Estimated by a model fitted to DFT

## zincblende InP, Al_In–Mnᵢ
surrogate DFT-HSE06 results
binding energy Eb (positive if bound) for n-type limit, EF = Ec: 0.12 eV